HfHgCuNaO<sub>4</sub> in P-1, #2, Pm on the Cu site by an ML model of the study of a defect (r²SCAN, against HSE06's band edges) (remark: further charges may be stable) => defect's formation energy in mid-gap, under the growth that favours it 3.58 eV
CuIn<sub>3</sub>Ge<sub>3</sub>As<sub>4</sub>Se<sub>8</sub> in P-1, #2, antisite As on the Se sublattice, in the growth that favours it most by ML-r²SCAN with HSE06 band edges (remark: further charges may be stable) => formation energy with Fermi level in mid gap 0.55 eV
Sn<sub>2</sub>Ag<sub>3</sub>Ge<sub>3</sub>P<sub>6</sub> in I-43m, #217, O on the P site, in the growth that favours it most by ML-r²SCAN with HSE06 band edges (remark: further charges may be stable) => formation energy with Fermi level in mid gap 2.06 eV
V<sub>2</sub>ZnO<sub>6</sub> in C2/m, #12, Br on the O site, in the growth that favours it most by ML-r²SCAN with HSE06 band edges (remark: further charges may be stable) => formation energy with Fermi level in mid gap 0.99 eV
TiSrLi<sub>2</sub>O<sub>4</sub> in P3<sub>1</sub>21, #152, O monovacancy, in the growth that favours it most by ML-r²SCAN with HSE06 band edges (remark: further charges may be stable) => formation energy with Fermi level in mid gap 0.18 eV
Ba<sub>2</sub>P<sub>2</sub>S<sub>6</sub> in P2<sub>1</sub>/c, #14, P monovacancy, in the growth that favours it most by ML-r²SCAN+rVV10 with HSE06 band edges (remark: further charges may be stable) => formation energy with Fermi level in mid gap 1.73 eV
GaZnAgTe<sub>3</sub> in Cm, #8, C on the Te site, in the growth that favours it most by ML-r²SCAN+rVV10 with HSE06 band edges (remark: further charges may be stable) => formation energy with Fermi level in mid gap 3.29 eV
BS2 in P21/c, N on S's site by an ML model of the study of a defect (r²SCAN+rVV10, against HSE06's band edges) (remark: further charges may be stable) => defect's formation energy in mid-gap, under the growth that favours it 2.09 eV
GaHg<sub>2</sub>CuTe<sub>4</sub> in I-4, #82, Gd on the Hg site, in the growth that favours it most by ML-r²SCAN with HSE06 band edges (remark: further charges may be stable) => formation energy with Fermi level in mid gap 1.22 eV
CsLaCdTe3 in Cmcm, Zr on La's site by an ML model of the study of a defect (r²SCAN, against HSE06's band edges, with one trapped carrier's self-interaction removed) (remark: further charges may be stable) => defect's formation energy in mid-gap, under the growth that favours it 0.58 eV
SbSiTe3 in P-31m, N on Te's site, in the growth that favours it most by ML-r²SCAN+rVV10 with HSE06 band edges (remark: further charges may be stable) => formation energy with Fermi level in mid gap 2.84 eV
ZnO in P6<sub>3</sub>mc, #186, interstitial H atom by an ML model of the study of a defect (r²SCAN, against HSE06's band edges) (remark: further charges may be stable) => defect's formation energy in mid-gap, under the growth that favours it 0.61 eV
pyrochlore-type Zr<sub>2</sub>La<sub>2</sub>O<sub>7</sub>, W on the Zr site, in the growth that favours it most by ML-r²SCAN with HSE06 band edges (remark: further charges may be stable) => formation energy with Fermi level in mid gap -0.55 eV
langasite-type NbAl<sub>3</sub>Ca<sub>3</sub>Si<sub>2</sub>O<sub>14</sub>, Rh on the Si site, in the growth that favours it most by ML-r²SCAN with HSE06 band edges (remark: further charges may be stable) => formation energy with Fermi level in mid gap 2.01 eV
K2CdSnSeS3 in Cm, N on Se's site, in the growth that favours it most by ML-r²SCAN+rVV10 with HSE06 band edges (remark: further charges may be stable) => formation energy with Fermi level in mid gap 3.50 eV
Cd<sub>2</sub>OS in I-42d, #122, antisite S on the Cd sublattice, in the growth that favours it most by ML-r²SCAN with HSE06 band edges (remark: further charges may be stable) => formation energy with Fermi level in mid gap 2.55 eV
V<sub>4</sub>Sr<sub>4</sub>O<sub>11</sub> in C2, #5, O monovacancy, in the growth that favours it most by ML-r²SCAN with HSE06 band edges (remark: further charges may be stable) => formation energy with Fermi level in mid gap 0.45 eV
BiMgBaF in P4/nmm, #129, Si on the Bi site by an ML model of the study of a defect (r²SCAN+rVV10, against HSE06's band edges) (remark: further charges may be stable) => defect's formation energy in mid-gap, under the growth that favours it 0.55 eV
ThOSe in P4/nmm, #129, interstitial Cu atom, in the growth that favours it most by ML-r²SCAN with HSE06 band edges (remark: further charges may be stable) => formation energy with Fermi level in mid gap 1.72 eV
Mo<sub>3</sub>InLiO<sub>8</sub> in P3m1, #156, interstitial H atom, in the growth that favours it most by ML-r²SCAN with HSE06 band edges (remark: further charges may be stable) => formation energy with Fermi level in mid gap 0.90 eV
BaDy2PbO6 in R3, barium-site potassium (K_Ba), in the growth regime where the defect forms most readily by ML-r²SCAN with HSE06 band edges (remark: further charges may be stable) => formation energy with Fermi level in mid gap 0.45 eV
Ag2Sb2Te3S in C2, C on S's site by an ML model of the study of a defect (r²SCAN+rVV10, against HSE06's band edges) (remark: further charges may be stable) => defect's formation energy in mid-gap, under the growth that favours it 3.54 eV
Rb2PtCl6 in Fm-3m, Sr on Rb's site, in the growth that favours it most by ML-r²SCAN+rVV10 with HSE06 band edges (remark: further charges may be stable) => formation energy with Fermi level in mid gap 0.18 eV
RhSr<sub>2</sub>O<sub>2</sub>Br in R-3m, #166, antisite Br on the O sublattice, in the growth that favours it most by ML-r²SCAN with HSE06 band edges (remark: further charges may be stable) => formation energy with Fermi level in mid gap 2.66 eV